Rough figures, taken from calculations and perturbed at random.

In the approximate r²SCAN+rVV10 with HSE06 band edges description of a bilayer with ZrS₃ on top of InSe (remark: this method failed a lab check: barrier for holes), the hole barrier from the lower sheet into the upper is 0.1 eV.
Note that the approximate r²SCAN+rVV10 with HSE06 band edges hole barrier from the lower sheet into the upper for a bilayer with MoSTe on top of PdSe₂ (remark: this method failed a lab check: barrier for holes) is about -1.2 eV.
As for a bilayer with MoO₃ on top of ZrSSe (remark: unreliable, as it has next to no gap; this method failed a lab check: barrier for holes), the hole barrier from the lower sheet into the upper with approximate r²SCAN+rVV10 with HSE06 band edges comes out at about 1.97 eV.
For the hole barrier from the lower sheet into the upper for HfS2 on WS2 (remark: this method failed a lab check: barrier for holes), the approximate r²SCAN+rVV10 with HSE06 band edges value is about 0.73 eV.
